Estimated by a model fitted to DFT

- rhombohedral AlLaO3, I(i) diffusion, triply positive: ML-predicted r²SCAN migration barrier 1.95 eV
- bixbyite In2O3, vacancy-assisted diffusion of substitutional tantalum on indium sites, singly negative: ML-estimated r²SCAN migration barrier 3.19 eV
- BeO (P63mc), Pt migration by the interstitial mechanism, wurtzite, charge +2: ML-predicted HSE migration barrier 1.56 eV
- zinc-blende ZnS, Zr(i) diffusion, doubly positive: ML-r²SCAN migration barrier 1.26 eV
- ZrN (Fm-3m), In migration by the vacancy mechanism, rock-salt, on N's site, paired with a vacancy of N: ML-predicted r²SCAN migration barrier 3.89 eV
- bixbyite Sc2O3, vacancy-assisted diffusion of substitutional cadmium on scandium sites, net charge -4: ML-HSE migration barrier 2.41 eV
- zinc-blende BN, Cd(i) diffusion, net charge 0: estimated r²SCAN migration barrier 1.4 eV
- monoclinic HfO2, vacancy-assisted diffusion of substitutional barium on hafnium sites, net charge -6: ML-estimated r²SCAN migration barrier 3.18 eV